These calculated values have been blurred a little, so none is exact.

The approximate r²SCAN number for the lowest calculated energy vs. the NN pair (charge -2, separation 4.43 Å) of the (Ga_Hf + N_O) complex in ordered Hf₀.₅Zr₀.₅O₂ (Pc, monoclinic, ordered alloy phase) is 0.0 eV.
Approximate HSE06 complex binding energy for (F_O–Y_Hf)⁰ formed from F_O¹⁺ + Y_Hf¹⁻ (positive = bound) for F on O's site next to Y on Hf's site in HfO2 (Pca21): 0.87 eV.
The valence band lineup (NdAlO₃ measured from Al₂O₃) for R3̄c NdAlO₃ (0001)/R3̄c Al₂O₃ (011̄2) (remark: 4f levels left out), according to approximate r2SCAN+rVV10 with HSE06 band edges, is -0.66 eV.
Within approximate HSE06 + SOC, the valence band lineup (CdSe measured from MgSe₀.₆₂₅Te₀.₃₇₅) for the CdSe/MgTe₀.₃₇₅Se₀.₆₂₅ heterojunction, coherently strained to (001)-oriented GaSb comes to about 0.1 eV.
Applied to the (Al_Si + B_Si) complex in Si₂N₂O (disilicon dinitride oxide) (Cmc2₁, orthorhombic), approximate HSE06 gives the complex binding energy for neutral pair from neutral constituents (positive = bound) as 0.50 eV.
For the (C_O + Ga_Al) complex in corundum (aluminum(III) oxide), the (2−/1−) level relative to the valence band maximum expected from approximate HSE06 is about 4.7 eV.
System: Co hopping between interstitial positions in zinc-blende ZnTe (F4̄3m, cubic, q = +1, unpaired electrons: 2) (remark: The search reached its limit of time before it had tried every likely hop, so a lower path is likelier than usual); functional: approximate HSE06; ΔE_m for 3D migration: 0.25 eV.
Question: For the (S_O + Sn_Zn) complex in wurtzite zinc monoxide, what is the complex binding energy for (S_O–Sn_Zn)²⁺ formed from S_O⁰ + Sn_Zn²⁺ (positive = bound) in approximate HSE06? Answer: -0.05 eV.
The table lists the approximate r2SCAN (Ansatz, relaxing) segregation energy normalized by the number of defects for a Σ11(332) grain boundary in Mo with C in hole 3 and C for its roomy atom and O for its tight atom as -0.93 eV.
Note that the approximate HSE06 complex binding energy for neutral pair from neutral constituents (positive = bound) for the (N_O + Y_Hf) complex in monoclinic hafnium(IV) oxide (P2₁/c, monoclinic) is about 1.8 eV.
When the W₀.₅Mo₀.₅S₂/GeSe vdW heterojunction is treated with approximate r2SCAN+rVV10 with HSE06 band edges, the conduction band lineup (Mo₀.₅W₀.₅S₂ measured from GeSe) is -0.58 eV.
Approximate r²SCAN work per unit area to separate the interface without relaxation for a film of crystalline AlRu on a-Al₂O₃, with 4.5 interfacial O atoms per nm² (remark: a learned potential made the glass): 2.69 J/m^2.
Checked the approximate r²SCAN solute segregation energy at the strongest trapping site for Mg solute in Ir at 850 K and got about -0.50 eV.
The approximate r2SCAN+rVV10 with HSE06 band edges result for the valence band lineup (SiGe measured from Pb₂O₃) of F-43m SiGe(110) on P21/c Pb2O3(100) is about 1.28 eV.
Checked the approximate r2SCAN+rVV10 W_sep for Cu(111) on MoSi2(101) (molybdenum disilicide structure) and got about 3.62 J/m^2.
